Machine-learning estimates, not calculations

Crystal	Functional	Work of separation (WoS) [J m-2]
HfSi(001) (Pnma) grown on CoSn2(101) (I4/mcm)	ML-estimated r2SCAN+rVV10	2
CaZn2P2(0001) (P-3m1) grown on RuSi(100) (P213)	ML-estimated r2SCAN+rVV10	2